SrGe(BO3)2 in R-3
functional: ML-r2SCAN+U
largest phonon band gap: 242 cm⁻¹

AlNbO4 in Pnc2
functional: ML-r2SCAN
largest phonon band gap: 0 cm⁻¹

ZrFeSbO6 in P-31c, trigonal
functional: ML-r2SCAN+U
largest phonon band gap: 24 cm⁻¹

double perovskite RuGdSr2O6
functional: ML-r2SCAN
largest phonon band gap: 100 cm⁻¹

CdLuKTe3 in Cmcm, orthorhombic
functional: ML-r2SCAN+rVV10
largest phonon band gap: 0 cm⁻¹

Er2O2La in P-3m1
functional: ML-r2SCAN
largest phonon band gap: 95 cm⁻¹

Ti3Tl2OF12 in R-3m, rhombohedral
functional: ML-r2SCAN
largest phonon band gap: 55 cm⁻¹

Pr2Ru2O5S2 in I4/mmm
functional: ML-r2SCAN
largest phonon band gap: 20 cm⁻¹